Surrogate-model predictions

formula; case; theory; remark; (+2/+1) CTL above the VBM [eV]
ferroelectric orthorhombic hafnium oxide; Cr–C defect pair (Cr_i–C_Hf); estimated HSE06; shallow levels aren't counted; 3.15